1. Rb₂Se₂ (P6̄2m): ML-G0W0 from HSE06 with spin-orbit coupling predicted band gap 3.2 eV
2. Ti₃Ge₂O₁₀ (Cmm2): ML-evGW0 predicted band gap 3.7 eV
3. Mn3O2S (C2/m): ML-HSE06 hybrid DFT predicted band gap 2.5 eV
4. YBi2O4 (I41/a): ML-HSE06 hybrid DFT predicted band gap 0.0 eV
5. terbium antimonide (TbSb) (R3̄m): ML-HSE06 hybrid DFT (remark: 4f levels left out) predicted band gap 0.0 eV
6. In₂GeI₈ (C2/m): ML-HSE06 hybrid DFT predicted band gap 2.3 eV
7. ScGaO₃ (Cc): ML-HSE06 hybrid DFT predicted band gap 5.2 eV
8. VI2·2H2O (C2/m): ML-HSE06 hybrid DFT predicted band gap 3.6 eV
9. Sc2O2(CrO4) (C2/c): ML-HSE06 hybrid DFT predicted band gap 3.2 eV
10. Cu₇Nb₈MgO₃₂ (Imma): ML-HSE06 hybrid DFT predicted band gap 0.7 eV
11. HfMgS₂ (P6₃/mmc): ML-HSE06 hybrid DFT predicted band gap 0.5 eV
12. V₂Mn₂CsO₇Cl (Pma2): ML-HSE06 hybrid DFT predicted band gap 3.2 eV
13. Sn₂NiCu₂Sb (Cmcm): ML-HSE06 hybrid DFT predicted band gap 0.0 eV
14. AlGeSe (R-3m): ML-HSE06 hybrid DFT predicted band gap 1.2 eV
15. PdBi3 (Im-3): ML-HSE06 hybrid DFT predicted band gap 0.0 eV
16. CrVP₂O₈F₂ (P1̄): ML-HSE06 hybrid DFT predicted band gap 1.7 eV
17. LaTlK₂I₆ (R3): ML-HSE06 hybrid DFT predicted band gap 4.0 eV
18. ZrGe₂O₆ (P4₂/mnm): ML-HSE06 hybrid DFT predicted band gap 4.0 eV
19. C₁₂H₉Cl₅FeN₃Co₃ (P2₁/m): ML-HSE06 hybrid DFT predicted band gap 2.8 eV
20. TlSc3Cl8 (R-3m): ML-HSE06 hybrid DFT predicted band gap 0.0 eV
21. Y5InSe14Br4Cl16 (P-1): ML-HSE06 hybrid DFT predicted band gap 2.1 eV
22. Ca₂(C₂HO₄)₂(C₂O₄)·2H₂O (P2₁/c): ML-HSE06 hybrid DFT predicted band gap 5.0 eV
23. ZrH₁₃C₆I₃N₂ (C2/c): ML-HSE06 hybrid DFT predicted band gap 2.9 eV
24. Ag₂BaAs₂ (I4/mmm): ML-HSE06 hybrid DFT predicted band gap 0.0 eV